Ce$_2$RuAl (P6$_3$cm) was studied in ML-HSE06, where its predicted band gap E$_g$ equals 0.00 eV.

Cd$_4$In$_6$Sn$_3$As$_{14}$ (I-42m) was studied in ML-G0W0 with spin-orbit coupling, where its predicted band gap E$_g$ equals 0.26 eV.

TlGeTaS$_5$ (Cc) was studied in ML-G0W0 with spin-orbit coupling, where its predicted band gap E$_g$ equals 2.14 eV.

Within ML-HSE06, Rb$_2$KInBr$_4$ (P2/m) is found to have a predicted band gap E$_g$ of 3.88 eV.

Within ML-HSE06, NH$_4$(HF)$_3$F (R3c) is found to have a predicted band gap E$_g$ of 9.56 eV.

Within ML-PBE0, Zn$_3$MoO$_6$ (P31m) is found to have a predicted band gap E$_g$ of 4.64 eV.

In$_{12}$ScIr$_3$F$_{28}$ (Immm) was studied in ML-HSE06, where its predicted band gap E$_g$ equals 2.22 eV.

Within ML-HSE06, MgNiZn$_3$O$_8$ (R-3m) is found to have a predicted band gap E$_g$ of 1.93 eV.

LiRa2BrO6 (P3m1) was studied in ML-HSE06, where its predicted band gap E$_g$ equals 3.27 eV.

Within ML-HSE06, H5C10BrN (P42nm) is found to have a predicted band gap E$_g$ of 1.10 eV.

Within ML-HSE06, KCd$_2$BO$_4$ (I-42m) is found to have a predicted band gap E$_g$ of 2.53 eV.

Within ML-HSE06, H28C28BrN3O3 (Cm) is found to have a predicted band gap E$_g$ of 3.71 eV.

AgTaO3 (C2/c) was studied in ML-HSE06, where its predicted band gap E$_g$ equals 3.73 eV.

In3WO6 (Ia-3d) was studied in ML-HSE06, where its predicted band gap E$_g$ equals 0.16 eV.

GaOF (P3m1) was studied in ML-HSE06, where its predicted band gap E$_g$ equals 4.93 eV.

KSrPuO$_4$ (I4mm) was studied in ML-HSE06, where its predicted band gap E$_g$ equals 2.84 eV.